These calculated values have been blurred a little, so none is exact.

Approximate r²SCAN predicts the (+1/+2) CTL above the VBM for a molybdenum–nitrogen defect pair (Mo_In–N_O) in c-indium oxide to be 1.40 eV.
Here the VBM of In0.8125Ga0.1875P relative to InAs0.3125P0.6875 for the InGaP (In content 81.25%)–InAsP (P content 68.75%) heterointerface grown on InP(001) is given by approximate HSE06 + SOC as -0.20 eV.
According to approximate r2SCAN+rVV10, the work of separation (WoS) for a monoclinic Zn2V2O7(110)/hexagonal BN(0001) junction equals 0.46 J/m2.
The approximate PBE0 number for the (−1/0) CTL above the VBM of an yttrium–zirconium defect pair (Y_Hf–Zr_Hf) in o-hafnium oxide (Pca21) is 1.1 eV.
